Surrogate-model predictions

hexagonal NbAu$_2$(10$\bar{1}$1)/ε-Cu$_{15}$Si$_4$(110) by ML-r²SCAN+rVV10 => ideal work of separation 3.12 J/m²
rhombohedral KHoS$_2$(0001)/cubic AlP(111)A by ML-r²SCAN+rVV10 => ideal work of separation 0.34 J/m²
hexagonal MgB$_2$(10$\bar{1}$1)/trigonal Sb$_2$Te(0001) by ML-r²SCAN+rVV10 => ideal work of separation 0.86 J/m²
Pm-3m Ba3SnO(100) on P43212 Cu2S(101) by ML-r²SCAN+rVV10 (remark: this method failed a lab check: work of separation) => ideal work of separation 1.83 J/m²
cubic YPt$_3$(111)/tetragonal LaOF(100) by ML-r²SCAN+rVV10 (remark: this method failed a lab check: work of separation) => ideal work of separation 1.15 J/m²
α-SrTa$_2$O$_6$(001)/cubic SrTiO$_3$(110) by ML-r²SCAN+rVV10 => ideal work of separation 2.23 J/m²
Al3Sc(111) on MgB-ended MgB2(10−14) (aluminium diboride structure) by ML-r²SCAN+rVV10 (remark: this method has passed no lab check, and failed one on pairs that react) => ideal work of separation 2.2 J/m²
bcc Mo(111)/hexagonal TlInS$_2$(0001) by ML-r²SCAN+rVV10 (remark: this method failed a lab check: work of separation) => ideal work of separation 1.32 J/m²